These calculated values have been blurred a little, so none is exact

## Mo in Im-3m, Ga migration by the vacancy mechanism, bcc, on Mo's site, paired with a vacancy of Mo
approximate r²SCAN results
migration barrier for 3D percolation: 1.12 eV